Provenance: each value below was estimated by a machine-learned model emulating the named method, and none was calculated or measured. Some random noise has been added.

At the surrogate r2SCAN+rVV10 level, the relaxed adhesion energy (work per area to split the interface, minimized over which surface keeps the impurity) for TiN(001) deposited over 3.7e14 nitrogen atoms per square centimetre on V₂C(110) (remark: this method has passed no lab check, and failed one on pairs that react) is 1.9 J/m².
The entry for a single platinum adatom next to one hydrogen atom in place of a host Se atom in monolayer MoSe₂ records the surrogate HSE06 neutral-pair binding energy (positive when the pair is more stable than its separate neutral parts) as 2.88 eV.
For the magnesium-indium pair (MgGe–InGe) in α-Ge, the surrogate HSE06 complex binding energy (neutral defects, positive means attraction) is about 0.96 eV.
When an interstitial tungsten atom next to cadmium substituting for silicon in zincblende Si0.5Ge0.5 (No. 216, chemically ordered alloy) is treated with surrogate HSE06, the binding energy (positive if they attract) (between neutral defects) is 1.8 eV.
Surrogate HSE06 | Se on Ge's site next to interstitial Mo in diamond-cubic Ge (Fd-3m) | complex binding energy (neutral pair from neutral constituents, positive means attraction) | 1.5 eV
